YZr3Mn8 (space group P21/c) was studied in ML-r²SCAN, where its estimated band gap equals 0.0 eV.
Within ML-r²SCAN, a (112)-oriented LaHfAu6 surface (space group P4/mmm, #123) is found to have an adsorption energy of O by r2SCAN of -1.3 eV.
Ca2AlBiAs (space group P21/m, #11) was studied in ML-r2SCAN+rVV10, where its estimated band gap equals 0.0 eV.
Ni(001) on top of X1 oxyorthosilicate-structured La2SiO5(100) was studied in ML-r2SCAN+rVV10 with HSE06 band edges, where its electron barrier equals 2.7 eV.
SnMgSe3 (space group P-31m, #162) was studied in ML-rev-vdW-DF2, where its formation energy equals -0.7 eV per atom.
Within ML-r²SCAN, Li2Y6N7 (space group R-3, #148) is found to have a phonon-limited resistivity at 300 K of 84 μΩ cm.
Sc15Sb2As3Se15 (space group P-1, #2) was studied in ML-HSE, where its estimated band gap equals 0.5 eV.
Within ML-r2SCAN+rVV10, the Fe(100)/ML TiS3 junction is found to have a unrelaxed work of separation of 4.2 J/m².
La0.58B0.37Ge0.05O1.53 glass was studied in ML-r2SCAN with HSE06's shift (remark: a learned potential made the glass; this method failed a lab check), where its estimated Tauc gap equals 5.7 eV.
LiGeSbO5 (space group C2/c, #15) (at T = 300 K) was studied in ML-r²SCAN, where its isotopically pure lattice thermal conductivity equals 6 W/(m K).
SrSbO2F (space group P21/m, #11) was studied in ML-HSE, where its estimated band gap equals 3.9 eV.
Within ML-r2SCAN+U, a (100)-oriented LiCrF6 surface (space group R-3, #148) is found to have a surface energy of 0.2 J/m².
Within ML-HSE06 with spin–orbit coupling, GaAs/In0.0625Al0.25Ga0.6875As on AlAs0.75P0.25(001) (remark: this method failed a lab check) is found to have a hole barrier from the first layer into the second of 0.1 eV.
strontium chlorapatite (Sr5(PO4)3Cl) was studied in ML-r²SCAN, where its electronic permittivity equals 2.8.
Within ML-HSE06 with spin–orbit coupling, a Ga0.0625Al0.9375Sb/Ga0.3125Al0.6875Sb heterostructure, strained to InAs (001) (remark: this method failed a lab check) is found to have a hole barrier from the first layer into the second of -0.1 eV.
Nb24V16S2O3 (space group P42/mnm) was studied in ML-r2SCAN, quasi-harmonic to first order, where its mean linear thermal expansion at 300 K by r2SCAN equals 7 10⁻⁶/K.
Ca5MgSe6 (space group C2/m) was studied in ML-HSE, where its estimated band gap equals 3.1 eV.
Within ML-r2SCAN+rVV10, C6H8CdI2N4 (space group C2/c, #15) (remark: without LO-TO splitting) is found to have a highest zone-center phonon of 3281 cm⁻¹.
Ia-3 Mg3P2(110) on Fd-3m MgAl2O4(100) was studied in ML-r2SCAN+rVV10 with HSE06 band edges, where its valence offset (film less substrate) equals 3.3 eV.
amorphous Si88La7Hf5 oxide was studied in ML-r2SCAN+rVV10 (remark: a learned potential made the glass), where its formation energy equals -3.1 eV/atom.
Y3PdGa3 (space group C2/m) was studied in ML-r²SCAN, where its plasma frequency equals 2.5 eV.
Within ML-r2SCAN with HSE06 band edges, PdCu3 on c-BN(001) (remark: this method failed a lab check) is found to have an electron barrier of 3.6 eV.
Within ML-GGA-PBEsol, Ge3GaN (space group Pm-3m, #221) is found to have a phonon-limited resistivity at 300 K of 42 μΩ cm.
Within ML-r²SCAN, a (11-21)-oriented Ca14Be3Nb9B19 surface (space group P-62m, #189) is found to have a surface energy of 1.1 J/m².
Within ML-DD-r2SCANH with spin-orbit coupling, Mg3MnS4 (space group P-43m) is found to have an estimated band gap of 5.0 eV.
The (116) surface of LiTiO2 (space group I41/amd) was studied in an ML model of the study of adsorption in HSE06+D4 (starting from r2SCAN's structures), where its adsorption energy of H by HSE06+D4 equals -0.2 eV.
Within ML-r²SCAN, amorphous Ta56Nb22Hf22 (remark: a learned potential made the glass) is found to have a formation energy of 0.2 eV/atom.
Within ML-r²SCAN, Dion–Jacobson CsNdTa2O7 (space group P4/mmm, #123) is found to have a hole mass of 2.9 m_e.
Within ML-r2SCAN+U, AlVO4 (aluminium orthovanadate) (space group P-1, #2) is found to have a shear modulus of 61 GPa.
an In0.3125Ga0.6875As0.75Sb0.25/In0.875Ga0.125As0.3125P0.6875 heterostructure, strained to InP (001) was studied in ML-HSE06 with spin–orbit coupling (remark: this method failed a lab check), where its hole barrier from the first layer into the second equals 0.5 eV.
Within ML-r2SCAN with HSE06 band edges, a Pt3Sn/Si(111) stack (remark: this method failed a lab check) is found to have an electron barrier of 0.7 eV.
Cu3Sb (copper(I) antimonide) (space group Pmmn, #59) was studied in ML-r²SCAN, where its shear modulus equals 25 GPa.